Estimated by a model fitted to DFT

beta-gallium sesquioxide (C2/m), boron dopant on a gallium site neighboring a nitrogen dopant on an oxygen site
functional: surrogate hybrid DFT (HSE06)
binding energy (positive if they attract) (Fermi level at the conduction band's bottom): 0.02 eV

diamond-cubic germanium (Fd-3m), interstitial hydrogen atom neighboring an interstitial nickel atom
functional: ML-predicted hybrid DFT (HSE06)
binding energy (positive if they attract) (H_i(-1) + Ni_i(0) → H_i–Ni_i(-1)): 0.58 eV

ferroelectric orthorhombic hafnium(IV) oxide, lutetium dopant on a hafnium site neighboring the oxygen vacancy
functional: ML-predicted hybrid DFT (HSE06)
remark: shallow levels aren't counted
transition level below conduction band (0/-1): 1.71 eV

monoclinic ZrO2 (P21/c), Al on Zr's site next to Se on O's site
functional: estimated hybrid DFT (HSE06)
binding energy (positive if they attract) (Al_Zr(-1) + Se_O(+2) → Al_Zr–Se_O(+1)): 1.97 eV

Si (Fd-3m), W migration by the interstitial mechanism, diamond-cubic, charge +2
functional: surrogate DFT (r2SCAN)
migration barrier: 1.58 eV

3C-carborundum, vacancy-assisted diffusion of substitutional iodine on silicon sites, q=+2
functional: ML-predicted DFT (r2SCAN)
migration barrier: 5.76 eV

2H-MoS2 (P63/mmc), Re on Mo's site next to W on Mo's site
functional: ML-hybrid DFT (HSE06)
binding energy (positive if they attract) (Fermi level at the valence band's top): -0.19 eV

GaP (F-43m), Ge migration by the interstitial mechanism, zinc-blende, charge -2
functional: ML-predicted DFT (r2SCAN)
migration barrier: 1.15 eV

wurtzite aluminium nitride (P6_3mc), arsenic dopant on a nitrogen site neighboring a beryllium dopant on an aluminum site
functional: ML-hybrid DFT (HSE06)
binding energy (positive if they attract) (Fermi level at mid-gap): 0.61 eV

zinc-blende indium monophosphide, interstitial nitrogen (N_i) diffusion, q=-1
functional: estimated DFT (r2SCAN)
migration barrier: 1.6 eV

zinc-blende cadmium(II) telluride, interstitial rhenium (Re_i) diffusion, q=+1
functional: ML-hybrid DFT (HSE06)
migration barrier: 1.02 eV

alpha-quartz silicon(IV) oxide (P3_221), gallium dopant on a silicon site neighboring a rhenium dopant on a silicon site
functional: surrogate hybrid DFT (HSE06)
binding energy (positive if they attract) (Ga_Si(-1) + Re_Si(+1) → Ga_Si–Re_Si(0)): 1.17 eV